Estimates for ideal, clean interfaces

* tetragonal Co2B(101)/monoclinic Ni3Sn4(100) stack: ML-r²SCAN+rVV10 work of separation 3.57 J/m²
* P-6m2 NbN(10-10) on Fm-3m YSb(100): ML-r²SCAN+rVV10 work of separation 1.16 J/m²
* Pm-3m LaMg(110) on I-42d MgSiAs2(100): ML-r²SCAN+rVV10 (remark: this method failed a lab check: work of separation) work of separation 2.24 J/m²
* tetragonal NiF2(100)/orthorhombic CdUO4(010) stack: ML-r²SCAN+rVV10 work of separation 0.83 J/m²